| crystal | symmetry | system | functional | remark | charge-state transition level (+/0) referenced to the VBM [eV] |
|---|---|---|---|---|---|
| CZTSe | I-4 | Li(Zn) | ML-HSE | further charges may be stable | 0.01 |
| Mg3As2O8 | R-3m | O(i) | ML-r2SCAN with HSE06 band edges | further charges may be stable | 1.62 |
| PdSnO3 | C2/m | Sb on Sn's site | ML-HSE | further charges may be stable | 1.71 |
| Zn4Se3S | P-43m | Al on Zn's site | ML-r2SCAN with HSE06 band edges | further charges may be stable | 2.56 |
| Al4YC3N | C2/m | V(Y) | ML-HSE | further charges may be stable | 0.25 |
| GaScS3 | Pnma | Zr(Sc) | ML-DD-RSH-CAM | further charges may be stable | 2.70 |
| orthorhombic perovskite strontium hafnate | Pnma | F(O) | ML-HSE | further charges may be stable | 5.88 |
| CaCrTeO6 | P-31c | O vacancy | ML-DD-RSH-CAM | further charges may be stable | 2.49 |